Approximate values from a learned model for possibly hypothetical materials

Calculations on Zn migration by the vacancy mechanism in ZnSb2 (P21/c) (charge: 2, path: the easiest) with ML-HSE06 on a learned potential's paths yield an activation barrier for hopping of 1.20 eV.
With ML-r²SCAN on a learned potential's paths, we obtain for migration of the S vacancy in cubic La2S3 (Ia-3, No. 206) (ion charge: -2, path: the easiest) an activation barrier for hopping of 0.92 eV.
Calculations on interstitial Ni (Ni_i) diffusion in tetragonal Ni2SiTiO6 (I4mm, No. 107) (ion charge: 2, path: the easiest) with ML-r²SCAN on a learned potential's paths yield an activation barrier for hopping of 1.04 eV.
Calculations on migration of the Sb vacancy in trigonal LiGeSbSe3 (P3m1, No. 156) (ion charge: 1, path: the easiest) with ML-r²SCAN+rVV10 on a learned potential's paths yield an activation barrier for hopping of 1.00 eV.
With ML-r²SCAN+rVV10 on a learned potential's paths, we obtain for interstitial Al (Al_i) diffusion in tetragonal LaAlSb2 (P-4m2, No. 115) (ion charge: 3, path: the easiest) an activation barrier for hopping of 0.56 eV.
With ML-r²SCAN on a learned potential's paths, we obtain for interstitial Al (Al_i) diffusion in rhombohedral Mn3Al4C6 (R-3m, No. 166) (path: the easiest) an activation barrier for hopping of 0.83 eV.
With ML-HSE06 on a learned potential's paths, we obtain for Li migration by the interstitial mechanism in LiVAg2O6 (C2/c) (charge: 1, path: the easiest) an activation barrier for hopping of 0.41 eV.
Calculations on migration of the Bi vacancy in triclinic BiInO3 (P1, No. 1) (ion charge: 2, path: the easiest) with ML-HSE06 on a learned potential's paths yield an activation barrier for hopping of 2.08 eV.
With ML-r²SCAN+rVV10 on a learned potential's paths, we obtain for migration of the Bi vacancy in rhombohedral Bi2Se2S (R-3m, No. 166) (ion charge: 3, path: the easiest) an activation barrier for hopping of 1.30 eV.
With ML-HSE06 on a learned potential's paths, we obtain for migration of the Zn vacancy in trigonal CdZn4Te5 (P3m1, No. 156) (ion charge: 2, path: the easiest) an activation barrier for hopping of 1.24 eV.
With ML-r²SCAN on a learned potential's paths, we obtain for migration of the F vacancy in cubic Fr2Cs3RbF6 (P2_13, No. 198) (ion charge: 1, path: the easiest) an activation barrier for hopping of 0.30 eV.
Calculations on Ga migration by the interstitial mechanism in Zr3Ga4C6 (R-3m) (path: the easiest) with ML-r²SCAN on a learned potential's paths yield an activation barrier for hopping of 0.99 eV.
With ML-HSE06 on a learned potential's paths, we obtain for migration of the O vacancy in monoclinic Ge3O4 (P2_1/c, No. 14) (ion charge: -2, path: the easiest) an activation barrier for hopping of 0.82 eV.
With ML-r²SCAN on a learned potential's paths, we obtain for Hg migration by the interstitial mechanism in HgY4As4Se (R3m) (charge: 2, path: the easiest) an activation barrier for hopping of 0.49 eV.
With ML-HSE06 on a learned potential's paths, we obtain for migration of the F vacancy in cubic perovskite RbSrF3 (ion charge: -1, path: the easiest) an activation barrier for hopping of 0.09 eV.
Calculations on migration of the Ti vacancy in cubic Ti6Sn2B (Fm-3m, No. 225) (path: the easiest) with ML-r²SCAN on a learned potential's paths yield an activation barrier for hopping of 1.25 eV.